ZrNi2Ga deposited on ZnTe(001) by ML-r2SCAN with HSE06 band edges (remark: this method failed a lab check) => electron barrier 1.07 eV
PdGa5 deposited on 4H-SiC(000-1) by ML-r2SCAN with HSE06 band edges (remark: this method failed a lab check) => electron barrier 2.48 eV